Surrogate-model predictions

- wurtzite aluminum nitride [P6₃mc, hexagonal], Sn_Al–Mo_Al complex: surrogate HSE06 (remark: shallow levels aren't counted) transition level below conduction band (+2/+1) 2.74 eV